1. GdNpZnBiSeO4 [Cm]: ML-r2SCAN shifted to the HSE06 gap refractive index at long wavelengths 2.66
2. MgFeGeO4 [P4122]: ML-r2SCAN+U shifted to the HSE06 gap refractive index at long wavelengths 1.89
3. C7H4CuNS2 [I-4]: ML-r2SCAN+rVV10 shifted to the HSE06 gap refractive index at long wavelengths 2.17
4. C5H8NaNO4 [P1]: ML-r2SCAN+rVV10 shifted to the HSE06 gap refractive index at long wavelengths 1.62
5. radium scandium nitride (RaScN2) [Immm]: ML-r2SCAN shifted to the HSE06 gap refractive index at long wavelengths 2.68
6. Fr3KMg2HF7 [Cm]: ML-r2SCAN shifted to the HSE06 gap refractive index at long wavelengths 1.561
7. K4AtBr3 [Cmmm]: ML-r2SCAN shifted to the HSE06 gap+SOC refractive index at long wavelengths 1.68
8. cesium palladium telluride (Cs2PdTe2) [Pmmn]: ML-r2SCAN+rVV10 shifted to the HSE06 gap refractive index at long wavelengths 2.61
9. mercury yttrium zirconium oxide (HgYZrO4) [P4122]: ML-r2SCAN+U shifted to the HSE06 gap refractive index at long wavelengths 2.15
10. manganese titanium oxide (MnTiO4) [Cmmm]: ML-r2SCAN shifted to the HSE06 gap refractive index at long wavelengths 2.60
11. CsKRbCa2F7 [I4/mmm]: ML-r2SCAN shifted to the HSE06 gap refractive index at long wavelengths 1.442
12. La2H2IBrF2 [P41212]: ML-r2SCAN+rVV10 shifted to the HSE06 gap refractive index at long wavelengths 2.02
13. thallium lead uranium oxide (Tl4PbU3O12) [Im-3m]: ML-r2SCAN shifted to the HSE06 gap+SOC refractive index at long wavelengths 2.33
14. Cs2CuI5Te [Cm]: ML-r2SCAN+U shifted to the HSE06 gap refractive index at long wavelengths 2.44
15. Be3SbS5F7 [P1]: ML-r2SCAN+rVV10 shifted to the HSE06 gap refractive index at long wavelengths 1.87
16. ordered Sr0.5Ca0.5Sc2O4 [R3m]: ML-r2SCAN shifted to the HSE06 gap refractive index at long wavelengths 1.90